Hf2Fe5GaB2 in P4/mbm
functional: ML-DFT-r2SCAN
resistivity–mean free path product along the worst axis: 30.8 ×10⁻¹⁶ Ω m²